ML estimates for possibly hypothetical materials.

TcNiB in Fmmm was studied in ML-r2SCAN+rVV10, where its magnitude of the spin polarisation of the Fermi-level density of states equals 2.1 %.

Within ML-r2SCAN, the Cr-Ru-Pd-Zn compound CrRuPd₂Zn₄ in #123 is found to have a magnitude of the spin polarisation of the Fermi-level density of states of 0.7 %.

TaTi7V8Si7Sn in P63/mmc was studied in ML-r2SCAN, where its magnitude of the spin polarisation of the Fermi-level density of states equals 1.1 %.

Within ML-r2SCAN, the Co-Rh-Al compound CoRh₆Al in #123 is found to have a magnitude of the spin polarisation of the Fermi-level density of states of 3.1 %.

Within ML-r2SCAN, the lithium copper germanide LiCuGe in #129 is found to have a magnitude of the spin polarisation of the Fermi-level density of states of 3.9 %.

Within ML-r2SCAN, the manganese telluride Mn₄Te₅ in #87 is found to have a magnitude of the spin polarisation of the Fermi-level density of states of 95.2 %.

Within ML-r2SCAN, the Nb-V-Al compound NbVAl in #91 is found to have a magnitude of the spin polarisation of the Fermi-level density of states of 0.8 %.

Within ML-r2SCAN, Lu6V2W3C9 in Fm-3m is found to have a magnitude of the spin polarisation of the Fermi-level density of states of 1.7 %.